Approximate values from a learned model for real and hypothetical materials (not first-principles results).

According to ML-r2SCAN, Ba24Mo7SeO48 (space group P-1) has a bulk modulus K of 83 GPa.